{"formula": "ThMnSi2", "sg": "Cmcm", "xc": "ML-DFT (r2SCAN)", "formation energy [eV atom⁻¹]": -0.62}
{"formula": "Ir (iridium)", "sg": "Fm-3m", "case": "isolated Sc solute atom", "xc": "ML-DFT (r2SCAN)", "impurity solution energy relative to its pure element [eV]": -2.41}
{"formula": "Ba3SbN", "sg": "P63/mmc", "case": "Pm substitutional on Ba (Pm_Ba), growth conditions most conducive to defect formation", "xc": "ML-r²SCAN+rVV10 with HSE06 band edges", "remark": "further charges may be stable", "formation energy (EF = Eg/2) [eV]": 0.14}
{"formula": "Na3Mn9Cl15F14", "sg": "Pnna", "xc": "ML-r²SCAN+U+rVV10", "formation energy [eV atom⁻¹]": -2.09}
{"formula": "amorphous (SiO2)0.822(La2O3)0.111(SrO)0.067", "xc": "ML-r²SCAN+rVV10", "remark": "a learned potential made the glass", "Young's modulus (Y) [GPa]": 67}
{"formula": "Ba2ZnO2Cl2", "sg": "C2/m", "xc": "ML-HSEsol", "formation energy [eV atom⁻¹]": -2.49}
{"formula": "Ho5Tl2Bi2", "sg": "Cmce", "case": "(100) surface", "xc": "ML-RPBE", "E_ads(N) from RPBE [eV]": -1.75}
{"formula": "ordered Mg0.8Cd0.2Se", "sg": "I-4", "case": "temperature: 300", "xc": "ML-r²SCAN+rVV10", "average LTC at room temperature excluding isotope scattering, from r2SCAN Boltzmann transport calculations [W/m·K]": 8.0}
{"formula": "Si0.75Ge0.25/Al0.5625Ga0.4375As0.4375P0.5625 on GaAs(001)", "xc": "ML-HSE06 + spin-orbit coupling", "remark": "this method failed a lab check", "valence band offset (first layer relative to the second layer) [eV]": 0.52}
{"formula": "ordered Sn0.75Ge0.25TiO4", "sg": "P2/c", "xc": "ML-DFT (r2SCAN)", "formation energy [eV atom⁻¹]": -2.57}
{"formula": "PdBi2/ML MoTe2 contact", "xc": "ML-r²SCAN+rVV10 with HSE06 band edges", "remark": "this method failed a lab check", "n-type Schottky barrier [eV]": 0.37}
{"formula": "AgIn4GaTe8", "sg": "P-42m", "xc": "ML-r²SCAN and r²SCAN+rVV10", "ε(0)": 12.8}
{"formula": "P-421m BaS3(101) on Fd-3m Si(110), fit 2", "xc": "ML-r²SCAN+rVV10 with HSE06 band edges", "valence band offset (film relative to the substrate) [eV]": -0.83}
{"formula": "YNi2Ga2", "sg": "I4/mmm", "case": "(001) surface", "xc": "ML-DFT (r2SCAN)", "vacuum work function [eV]": 2.91}
{"formula": "La6Mg9Zn4Ga3Ag14", "sg": "Cmcm", "xc": "ML-DFT (r2SCAN)", "compression modulus [GPa]": 66}
{"formula": "Li4ZnIn2", "sg": "R3m", "xc": "ML-r²SCAN, quasi-harmonic to first order", "average linear CTE at room temperature (r2SCAN) [10⁻⁶/K]": 30.1}
{"formula": "C15H11ClHf2O", "sg": "P-1", "xc": "ML-r²SCAN+rVV10", "effective mass of electrons [m₀]": 6.7}
{"formula": "Ag2BeSiS4", "sg": "Cc", "xc": "ML-DFT (r2SCAN)", "average linear thermal expansion coefficient at room temperature [10⁻⁶/K]": 9.0}
{"formula": "Nb5Cu", "sg": "Cmmm", "case": "(010) surface", "xc": "ML-DFT (r2SCAN)", "surface energy σ [J/m^2]": 2.18}
{"formula": "Sn (100) on top of AlF3 (01−12)", "xc": "ML-r²SCAN+rVV10", "remark": "this method failed a lab check", "work of separation [J/m^2]": 0.28}
{"formula": "Mn5Si2As3S5", "sg": "P21/c", "case": "(001) surface", "xc": "ML-DFT (r2SCAN)", "surface energy σ [J/m^2]": 0.48}
{"formula": "Gd2Hf2O7 (gadolinium hafnate)", "sg": "C2/m", "xc": "ML-DFT (r2SCAN)", "remark": "without LO-TO splitting", "ω_max(Γ) [cm⁻¹]": 831}
{"formula": "a-SiO2/(Mo,Cs)Ox/a-HfO2 (Mo:Cs = 75:25 in the interlayer)", "xc": "ML-DFT (r2SCAN)", "remark": "a learned potential made the glass; this method failed a lab check; the HfO2 is largely crystalline", "change in threshold voltage [V]": -0.918}
{"formula": "Sc2Pt/Si (111) stack", "xc": "ML-DFT (r2SCAN)", "interfacial energy [J/m^2]": 0.04}
{"formula": "CrMnIrP", "sg": "F-43m", "xc": "ML-DFT (r2SCAN)", "compression modulus [GPa]": 176}
{"formula": "amorphous Si4Sb7Te28S61 (at.%)", "xc": "ML-r²SCAN+D3", "remark": "a learned potential made the glass", "formation energy per atom [eV atom⁻¹]": -0.06}
{"formula": "Ca5Ni2I4", "sg": "Pbam", "case": "(100) surface", "xc": "ML-DFT (r2SCAN)", "surface energy σ [J/m^2]": 0.24}
{"formula": "amorphous Ga4Sb11Se21S64 (at.%)", "xc": "an ML model of a learned potential", "volumetric mass density [g/cm3]": 3.15}
{"formula": "PtGeSe (010) (Pca21) deposited on Ga2O3 (100) (C2/m)", "xc": "ML-r²SCAN+rVV10", "remark": "this method failed a lab check", "work of separation [J/m^2]": 0.41}
{"formula": "Ca2Lu3N4", "sg": "C2/m", "xc": "ML-DFT (r2SCAN)", "modulus of rigidity (G) [GPa]": 72}
{"formula": "HfAg", "sg": "P4/nmm", "xc": "ML-r²SCAN, from the Fermi surface", "mean plasma energy ħω_p [eV]": 4.39}
{"formula": "V9Mo2", "sg": "C2/m", "xc": "ML-DFT (r2SCAN)", "modulus of rigidity (G) [GPa]": 41.3}